Rough figures, taken from calculations and perturbed at random.

In the approximate HSE06 description of interstitial H next to interstitial H in beta-Si3N4 (P63/m), the transition level below conduction band (0/-2) is 0.54 eV.
For the partition energy (inside Ge less inside Si) for tin occupying Ge or Si lattice sites at the interface of germanium on (111)-oriented silicon (1.95×10¹⁴ per cm²), the approximate r2SCAN value is 0.03 eV.
The predicted valence offset (film less substrate) for the hexagonal Sc₂O₂S (0001)/orthorhombic Na₂PtO₂ (011) heterojunction, using approximate r²SCAN+rVV10 with HSE06 band edges, is -0.30 eV.
With exchange and correlation described by approximate r2SCAN, the segregation energy (from the interior of GaAs) for substitutional O on the As site at the Al₀.₂₅Ga₀.₇₅As/GaAs(001) interface (1.56×10¹⁴ per cm²) is -0.49 eV.
Approximate HSE06 | Cᵢ-O_C in diamond (C) | binding energy (positive if they attract) (between neutral defects) | 9.63 eV
Approximate r²SCAN (VASP, relaxed) segregation energy from the bulk for the Se-for-Si substitution in layer 1 of a-Ti₀.₅₀Si₀.₅₀/Si interface sample 11 (site 3, NN: 6 Ti + 2 Si): -2.06 eV.
Going by approximate r2SCAN, the lowest energy found relative to the nearest pair (charge +2, 4.01 Å apart) for Sb_Ge-As_Ge in Ge-I should be -0.18 eV.
Our approximate HSE06 + spin-orbit coupling estimate of the hole barrier from the first layer into the second for Al0.25Ga0.75As0.3125Sb0.6875/GaSb on GaSb(001) is about 0.1 eV.
With approximate r²SCAN+rVV10 with HSE06 band edges, the hole barrier from the lower sheet into the upper for MoSTe on Mo0.75W0.25S2 (remark: this method failed a lab check: barrier for holes) is -1.5 eV.
We report the approximate r2SCAN partition energy (inside Si0.5Ge0.5 less inside Si) for Si₀.₅Ge₀.₅ on (110) Si with Te substitution for either Ge or Si at the interface (1.19×10¹⁴ per cm²) (remark: the alloy is an ordered stand-in) as 0.06 eV.
In this work, the binding energy (positive if they attract) (between neutral defects) for P_Si-P_Ge in zinc-blende SiGe (F4̄3m, cubic, an ordered alloy) (remark: P_Ge–P_Si can rearrange into a lower defect; P_Si(+1) can rearrange into a lower defect) at the approximate HSE06 level is about 0.4 eV.
In approximate r2SCAN, the top of the highest hop in which the guest moves associated with migration of the Zn_Sc–V_Sc pair in Sc₂O₃ (Ia3̄, cubic, bixbyite, 4- charge state) (remark: The guest and the vacancy have formal charges of one sign, so they may repel, and be kept together only by the definition) is 1.38 eV.
The table lists the approximate r2SCAN segregation energy (from the interior of Si) for Si₀.₅Ge₀.₅ on (111) Si with S substitution for either Ge or Si at the interface (1.95×10¹⁴ per cm²) (remark: the alloy is an ordered stand-in) as -0.1 eV.
Density functional theory with approximate r²SCAN+rVV10 puts the work of separation for a bcc Ta (110)/rhombohedral ZnSnF₆ (011̄2) junction (remark: this method failed a lab check: work of separation) at about 2.38 J/m².
In approximate HSE06, the transition level below conduction band (0/-2) associated with Hᵢ-C_N in wurtzite AlN (P6₃mc, hexagonal) is about 1.7 eV.
At the approximate HSE06 level, the binding energy (positive if they attract) (between neutral defects) for V_Si-F_O in Si₂N₂O (Cmc2₁, orthorhombic) (remark: the host may rearrange around F_O–v_Si(0); the host may rearrange around F_O(0); v_Si can rearrange into a lower defect) is 5.22 eV.
